Estimates, from a fitted model

Columns: ML-estimated band gap [eV]; ML-estimated modulus of compression [GPa]; ML-estimated dielectric constant; ML-estimated electronic dielectric constant
K₂.₅Cs₀.₅B₆ClO₁₀ 6.81 52 5.8 2.35
cubic Ag₃NbTe₄ (P4̄3m) 1.45 21 7.6 7.2
Te₀.₅ZnSe₀.₅ 2.23 59 9.7 6.7
BaHfSi₂.₉₅Zr₀.₀₅O₉ 6.72 120 8.0 2.78
CsAgZrS₃ 1.80 36 39.2 6.4
Bi0.75Sb1.25Te0.67Se2.33 0.31 44 163 30.5
BaPd(ClO3)4 2.71 19 5.0 2.84
Ba₃Ga₆H₂O₁₃ 4.30 80 11.2 3.25